| formula | theory | remark | result |
|---|---|---|---|
| stack of two CuP2N2H2S2I monolayers | ML-r2SCAN+rVV10 | this method failed a lab check | interlayer separation energy 0.271 J/m^2 |
| amorphous Si58Ge37P5 oxide | ML-r2SCAN+rVV10 | a learned potential made the glass | Young modulus 58 GPa |